Estimated by a model fitted to DFT

Crystal & Method & Remark & Work of separation per unit area [J/m^2] \\
\hline
cubic TaN(100)/AuBr(001) stack & surrogate r2SCAN+rVV10 & this method failed a lab check: work of separation & 0.64 \\